Approximate values: calculated results with some random noise added.

The approximate DFT (r2SCAN) data give the GB segregation free energy for a solid solution of technetium in aluminum at a temperature of 450 K as about -0.3 eV.
Question: For a solid solution of niobium in nickel at a temperature of 900 K, what is the GB segregation free energy in approximate DFT (r2SCAN)? Answer: about -0.5 eV.
Note that the approximate DFT (r2SCAN) GB segregation free energy for a solid solution of ruthenium in titanium at a temperature of 400 K is about -0.92 eV.
Property: GB segregation free energy; system: Ag in Rh at 800 K; approximate DFT (r2SCAN) value: -0.47 eV.
The GB segregation free energy obtained with approximate DFT (r2SCAN) for a solid solution of nickel in tantalum at a temperature of 700 K is -1.4 eV.
For a solid solution of thallium in aluminum at a temperature of 450 K, we find the approximate DFT (r2SCAN) GB segregation free energy to be -0.48 eV.
The predicted GB segregation free energy for a solid solution of titanium in gold at a temperature of 750 K, using approximate DFT (r2SCAN), is about -0.2 eV.
Going by approximate DFT (r2SCAN), the GB segregation free energy for Bi in an hcp Co matrix (T = 600 K) should be -0.56 eV.
With the approximate DFT (r2SCAN) functional, the GB segregation free energy for a solid solution of manganese in molybdenum at a temperature of 800 K works out to about -0.54 eV.
In approximate DFT (r2SCAN), the GB segregation free energy associated with a solid solution of cadmium in aluminum at a temperature of 500 K is about -0.35 eV.
The approximate DFT (r2SCAN) prediction for the GB segregation free energy of a solid solution of strontium in nickel at a temperature of 700 K is about -2.44 eV.
Next is a solid solution of thallium in aluminum at a temperature of 450 K, where approximate DFT (r2SCAN) puts the GB segregation free energy at -0.80 eV.
Approximate DFT (r2SCAN) puts the GB segregation free energy for Pd in Pt at 650 K at -0.2 eV.
For a solid solution of mercury in cobalt at a temperature of 400 K, the approximate DFT (r2SCAN) GB segregation free energy is about -1.0 eV.
